Estimated by a model fitted to DFT

{"compound": "P6/mmm ThNi2(10-10) on Fm-3m PtSn2(111)", "method": "ML-r²SCAN+rVV10", "work of interfacial separation [J m-2]": 2.8}
{"compound": "I-42d CuGaSe2(110) on F-43m ZrCoBi(110)", "method": "ML-r²SCAN+rVV10", "work of interfacial separation [J m-2]": 1.3}
{"compound": "orthorhombic Cu2SnTe3(010) deposited on hexagonal AlB2(10-12)", "method": "ML-r²SCAN+rVV10", "work of interfacial separation [J m-2]": 1.2}
{"compound": "tetragonal CuAl2(110) deposited on cubic AlAs(110)", "method": "ML-r²SCAN+rVV10", "remark": "this method failed a lab check: work of separation", "work of interfacial separation [J m-2]": 1.2}
{"compound": "tetragonal V3B2(110) deposited on rhombohedral Ti5Al2C3(0001)", "method": "ML-r²SCAN+rVV10", "work of interfacial separation [J m-2]": 5.4}
{"compound": "tetragonal TiAl3(001) deposited on cubic ZrC(100)", "method": "ML-r²SCAN+rVV10", "work of interfacial separation [J m-2]": 2.5}
{"compound": "orthorhombic Ca2SnO4(101) deposited on trigonal SrZn2P2(10-11)", "method": "ML-r²SCAN+rVV10", "work of interfacial separation [J m-2]": 1}
{"compound": "I4/mcm Zr2Si(211) on I4/mmm NbPd3(101)", "method": "ML-r²SCAN+rVV10", "work of interfacial separation [J m-2]": 3.9}
{"compound": "cubic CoSi(110) deposited on CsCl-type TbMg(110)", "method": "ML-r²SCAN+rVV10", "work of interfacial separation [J m-2]": 2.8}
{"compound": "film of Ta(110) on SrO(001)", "method": "ML-r²SCAN+rVV10", "remark": "this method failed a lab check: a work of adhesion's change between two substrates", "work of separation (WoS) [J m-2]": 1.3}
{"compound": "hexagonal Cd(0001) deposited on orthorhombic CoGe2(111)", "method": "ML-r²SCAN+rVV10", "work of interfacial separation [J m-2]": 1.2}
{"compound": "tetragonal TiAlN2(001) [rock salt (100)] deposited on TiSi2(001) (Fddd)", "method": "ML-r²SCAN+rVV10", "work of interfacial separation [J m-2]": 2.7}
{"compound": "tetragonal MnPd(001) deposited on zircon-type HfSiO4(101)", "method": "ML-r²SCAN+rVV10", "remark": "this method failed a lab check: work of separation", "work of interfacial separation [J m-2]": 1.5}
{"compound": "monoclinic BiO2(100) deposited on orthorhombic AlGaN2(100) [wurtzite (11-20)]", "method": "ML-r²SCAN+rVV10", "work of interfacial separation [J m-2]": 1.7}
{"compound": "tetragonal Zr5Te4(100) deposited on cubic Mg2Si(111)", "method": "ML-r²SCAN+rVV10", "remark": "this method failed a lab check: work of separation", "work of interfacial separation [J m-2]": 0.4}
{"compound": "cubic SrMg(111) deposited on hexagonal NbSe2(0001)", "method": "ML-r²SCAN+rVV10", "work of interfacial separation [J m-2]": 2}
{"compound": "P4/mbm Hf3Si2(100) on Im-3m Li(111)", "method": "ML-r²SCAN+rVV10", "work of interfacial separation [J m-2]": 2.1}
{"compound": "rhombohedral Pt2Te3(0001) deposited on cubic HfW2(111)", "method": "ML-r²SCAN+rVV10", "work of interfacial separation [J m-2]": 2.5}
{"compound": "orthorhombic SrGd2O4(001) deposited on cubic KBr(100)", "method": "ML-r²SCAN+rVV10", "work of interfacial separation [J m-2]": 0.4}
{"compound": "AlB2-type YbSi2(10-11) deposited on cubic AuZn(111)", "method": "ML-r²SCAN+rVV10", "work of interfacial separation [J m-2]": 1.9}
{"compound": "L12-ordered CuAu3(100) deposited on cubic LuMg(100)", "method": "ML-r²SCAN+rVV10", "work of interfacial separation [J m-2]": 4.2}
{"compound": "Pm-3m HfRu(111) on Fm-3m Ar(111)", "method": "ML-r²SCAN+rVV10", "remark": "this method failed a lab check: work of separation", "work of interfacial separation [J m-2]": 0.2}
{"compound": "tetragonal WB(001) deposited on monoclinic Ta2Se3(10-1)", "method": "ML-r²SCAN+rVV10", "work of interfacial separation [J m-2]": 1}
{"compound": "tetragonal RbN3(112) deposited on monoclinic As2S3(010)", "method": "ML-r²SCAN+rVV10", "work of interfacial separation [J m-2]": 0.3}
{"compound": "HfO2(010) (Pbca) deposited on cubic Rb2SnCl6(100)", "method": "ML-r²SCAN+rVV10", "work of interfacial separation [J m-2]": 0.4}
{"compound": "rhombohedral CaCN2(11-20) deposited on hexagonal MoTe2(0001)", "method": "ML-r²SCAN+rVV10", "work of interfacial separation [J m-2]": 0.4}
{"compound": "film of TiAl(101) on Y2SiO5(−111)", "method": "ML-r²SCAN+rVV10", "remark": "this method failed a lab check: a work of adhesion's change between two substrates", "work of separation (WoS) [J m-2]": 1.5}
{"compound": "Pm-3m RuAl(100) on I4/m Nb4N5(001)", "method": "ML-r²SCAN+rVV10", "work of interfacial separation [J m-2]": 5.5}
{"compound": "tetragonal MoB(001) deposited on cubic Si(100)", "method": "ML-r²SCAN+rVV10", "remark": "this method failed a lab check: work of separation", "work of interfacial separation [J m-2]": 2.7}
{"compound": "P63/mmc Cr2AlC(0001) on Pnma Ni2Ge(100)", "method": "ML-r²SCAN+rVV10", "work of interfacial separation [J m-2]": 4.1}
{"compound": "cubic BaMoO3(100) deposited on hexagonal TaB2(10-12)", "method": "ML-r²SCAN+rVV10", "work of interfacial separation [J m-2]": 2.8}
{"compound": "rhombohedral Ti2O3(01-12) deposited on body-centered cubic W(110)", "method": "ML-r²SCAN+rVV10", "work of interfacial separation [J m-2]": 2.9}